Surrogate-model predictions

K₂PdCl₆ (111) with a TiO₂ (110) [P4₂/mnm] overlayer by estimated r²SCAN+rVV10 => work of separation 0.26 J/m²
BeO (101̄0) with a BaAl₂O₄ (0001) overlayer by estimated r²SCAN+rVV10 => work of separation 2.15 J/m²
Ni₃S₂ (101̄1) with a ScPd₃ (100) overlayer by estimated r²SCAN+rVV10 => work of separation 2.71 J/m²
PtSb (101̄0) with an Ag (100) overlayer by estimated r²SCAN+rVV10 => work of separation 1.4 J/m²
P63/mcm Zr5Al3C(10-10) on Pnnm CrB4(100) by estimated r²SCAN+rVV10 => work of separation 4.77 J/m²
Pmmn CuTe(001) on Pm-3m NdCd(100) by estimated r²SCAN+rVV10 => work of separation 1.86 J/m²
Ba₂NF (101̄4) with a HfRu (111) overlayer by estimated r²SCAN+rVV10 (remark: this method failed a lab check: work of separation) => work of separation 1.94 J/m²
MoN (112̄0) with a PtGe₂ (010) overlayer by estimated r²SCAN+rVV10 => work of separation 2.4 J/m²
OsSi (100) with a Ti₉Se₂ (010) overlayer by estimated r²SCAN+rVV10 (remark: this method failed a lab check: work of separation) => work of separation 3.63 J/m²
BeSiN₂ (010) with a V₅Si₃ (101) overlayer by estimated r²SCAN+rVV10 (remark: this method failed a lab check: work of separation) => work of separation 2.79 J/m²
LiO (101̄2) with a K₂PtCl₆ (100) overlayer by estimated r²SCAN+rVV10 => work of separation 0.76 J/m²
Pd₄Se (100) with a NbRu (111) overlayer by estimated r²SCAN+rVV10 => work of separation 4.42 J/m²
I4/mmm Pr2O2Te(101) on Pnma Ca2Ge(001) by estimated r²SCAN+rVV10 => work of separation 0.91 J/m²
AgInS₂ (101) with a PrH₂ (111) overlayer by estimated r²SCAN+rVV10 (remark: this method failed a lab check: work of separation) => work of separation 1.48 J/m²
MoC (112̄0) with a hexagonal Co (0001) overlayer by estimated r²SCAN+rVV10 => work of separation 4.18 J/m²
Pm-3m TbHg(100) on Fm-3m NaF(100) by estimated r²SCAN+rVV10 (remark: this method failed a lab check: work of separation) => work of separation 0.49 J/m²
TaMoN (001) with a W₅Si₃ (100) overlayer by estimated r²SCAN+rVV10 => work of separation 1.85 J/m²
LaRh (010) with a Ti₅Al₂C₃ (0001) overlayer by estimated r²SCAN+rVV10 => work of separation 2.59 J/m²
I4/mmm Cs2HgO2(101) on P-3m1 CaMg2Sb2(0001) by estimated r²SCAN+rVV10 => work of separation 0.79 J/m²
P6/mmm ThNi2(10-11) on P63/mmc ZrNi3(10-10) by estimated r²SCAN+rVV10 => work of separation 3.65 J/m²
W (110) on GaN (112̄0) (wurtzite structure) by estimated r²SCAN+rVV10 (remark: this method failed its lab check) => work of separation 3.13 J/m²
Ho (0001) with an YMg (111) overlayer by estimated r²SCAN+rVV10 => work of separation 2.19 J/m²
La₂O₂Se (0001) with a V (111) overlayer by estimated r²SCAN+rVV10 (remark: this method failed a lab check: work of separation) => work of separation 2.84 J/m²
Fm-3m Au(111) on P-6m2 MoP(10-11) by estimated r²SCAN+rVV10 => work of separation 2.45 J/m²
ScPt₃ (100) with a Sn (100) overlayer by estimated r²SCAN+rVV10 => work of separation 3.12 J/m²
ThIr₅ (0001) with an IrO₂ (100) overlayer by estimated r²SCAN+rVV10 => work of separation 3.89 J/m²
CoAl (110) on RuO₂ (100) (rutile structure) by estimated r²SCAN+rVV10 (remark: this method has passed no lab check, and failed one on pairs that react) => work of separation 3.17 J/m²
Fddd TiSi2(111) on P63/mmc MnAs(10-10) by estimated r²SCAN+rVV10 => work of separation 1.92 J/m²
P6422 TaSi2(10-11) on I4/mmm VNi3(001) by estimated r²SCAN+rVV10 => work of separation 4.79 J/m²
ZnSnP₂ (101) with a BaSnO₃ (110) overlayer by estimated r²SCAN+rVV10 => work of separation 1.33 J/m²
CrO₂ (100) with a PdAs₂ (110) overlayer by estimated r²SCAN+rVV10 => work of separation 1.26 J/m²
AgGaTe₂ (101) with a HoRh (110) overlayer by estimated r²SCAN+rVV10 (remark: this method failed a lab check: work of separation) => work of separation 1.78 J/m²